These calculated values have been blurred a little, so none is exact

formula & symmetry & case & functional & remark & result \\
\hline
cubic GaSb & - & vacant gallium site beside a beryllium atom occupying a gallium site & approximate HSE06 & at or just beyond a band edge in HSE06 & transition level for -3/-4 relative to the VBM 0.75 eV \\
4H-SiC & - & P-on-Si substitution adjacent to B on the C sublattice & approximate HSE06 & - & ε(+1/0) referenced to the valence band edge 0.15 eV \\
bulk 2H-MoS2 & - & V_Mo vacancy beside C substituting for S & approximate HSE06 & C_S–v_Mo can rearrange into a lower defect & transition level above valence band (0/-1) 0.63 eV \\
monoclinic ZrO2 & - & nearest-neighbor pair of a Si_Zr substitution and Hf in place of one Zr atom & approximate HSE06 & some electrons of Hf_Zr–Si_Zr(-2) may be the host's own & E(-1/-2) − E_VBM 4.7 eV \\
wurtzite GaN & - & single Si atom replacing Ga as a nearest neighbour of Fe occupying one Ga site & approximate HSE06 & - & transition level above valence band (+1/0) 1.82 eV \\
diamond cubic Si & - & first-neighbour pair formed by a single In atom replacing Si and In occupying one Si site & approximate HSE06 & - & (0/-1) level measured from the valence band maximum 0.37 eV \\
monoclinic HfO2 & - & nearest-neighbor pair of Mg at a Hf site and a Ca atom occupying a Hf site & approximate HSE06 & the host may rearrange around Ca_Hf–Mg_Hf(0); the host may rearrange around Ca_Hf–Mg_Hf(-2) & ε(0/-2) above the valence band maximum 0.87 eV \\
α-quartz SiO2 & P3221 & Hf_Si substitutional defect directly beside a single Hf atom replacing Si & approximate HSE06 & - & +1/0 ionization level above the VBM 0.77 eV \\